These calculated values have been blurred a little, so none is exact.

Question: For Ge-vacancy-assisted migration of Ge-site Hf in rutile germanium dioxide (-4 charge state), what is the E_mig along [1 1 0] in approximate HSE? Answer: 3.39 eV.
Method: approximate r²SCAN; property: 2D migration barrier in the (0 0 1) plane; structure: Ti migration by the interstitial mechanism in GaN (P63mc, wurtzite, charge +3, unpaired electrons: 1); value: about 1.92 eV.
According to approximate HSE, the 2D migration barrier in the (0 0 1) plane for Ge_i migration in wurtzite aluminum nitride (+4 charge state) (remark: In r2SCAN a form with the displaced host atom further from the guest, or the host further rearranged, lies up to 0.5 eV below the lowest compact form) equals 2.28 eV.
Density functional theory with approximate HSE puts the 2D migration barrier in the (0 0 1) plane for Ru_i migration in rhombohedral yttrium oxyfluoride (+1 charge state, unpaired electrons: 1) (remark: The lowest form's or the saddle's largest moves, in the smaller cell and then in HSE06, add up to over 0.8 Å, so HSE06's value is less sure) at about 3.4 eV.
Here the energy barrier for three-dimensional migration for H_i migration in bcc tungsten is given by approximate r²SCAN as 0.50 eV.
The short answer is that the approximate r²SCAN energy barrier for three-dimensional migration for O-vacancy-assisted migration of O-site N in bixbyite yttrium oxide (-1 charge state) (remark: At the highest saddle the closed shell isn't the lowest electronic state) is about 2.51 eV.
The approximate HSE functional places the E_mig along [1 0 0] for Ga_i migration in ordered ferroelectric HZO (+1 charge state) at 1.9 eV.
Next is Al migration by the interstitial mechanism in BN (F-43m, zinc-blende, charge +1) (remark: At the highest saddle the closed shell isn't the lowest electronic state), where approximate HSE puts the energy barrier for three-dimensional migration at 4.38 eV.
The approximate r²SCAN value of the energy barrier for three-dimensional migration for Co_i migration in rock-salt magnesium oxide (+1 charge state, unpaired electrons: 2) is 0.03 eV.
Note that the approximate r²SCAN energy barrier for three-dimensional migration for Co-vacancy-assisted migration of Co-site Cu in fluorite-type cobalt disilicide is about 2.33 eV.
Checked the approximate r²SCAN 2D migration barrier in the (0 0 1) plane for Mn_i migration in wurtzite gallium nitride (+2 charge state, unpaired electrons: 5) and got about 1.33 eV.
The approximate r²SCAN number for the energy barrier for three-dimensional migration of He_i migration in fcc rhodium is about 0.3 eV.
Method: approximate HSE; property: 2D migration barrier in the (0 0 1) plane; structure: P migration by the vacancy mechanism in SiC (P63mc, 4H, on Si's site, paired with a vacancy of Si, charge +1) (remark: The program warned of excitonic_instability at the lowest form or on the highest hop, so an electronic state may not be the lowest; At the highest saddle the closed shell isn't the lowest electronic state; If the spin changes on the way, to 2 unpaired electrons, the barrier in r2SCAN could be as low as 5.53 eV; If the spin changes on the way, to 2 unpaired electrons, the barrier in HSE06 could be as low as 6.24 eV); value: about 7.1 eV.
If approximate r²SCAN is used for Pd_i migration in bixbyite indium oxide (+2 charge state, unpaired electrons: 2) (remark: The lowest form's or the saddle's largest moves, in the smaller cell and then in HSE06, add up to over 0.8 Å, so HSE06's value is less sure; If the spin changes on the way, to 0 unpaired electrons, the barrier in r2SCAN could be as low as 1.35 eV; If the spin changes on the way, to 0 unpaired electrons, the barrier in HSE06 could be as low as 1.25 eV), the resulting energy barrier for three-dimensional migration is about 1.34 eV.
For Sb migration by the interstitial mechanism in Al2O3 (R-3c, corundum, charge +5) (remark: In r2SCAN a form with the displaced host atom further from the guest, or the host further rearranged, lies up to 0.7 eV below the lowest compact form), approximate r²SCAN gives the energy barrier for three-dimensional migration as about 4.64 eV.
Applied to Na_i migration in θ-alumina (+1 charge state), approximate r²SCAN gives the E_mig along [0 1 0] as about 0.3 eV.
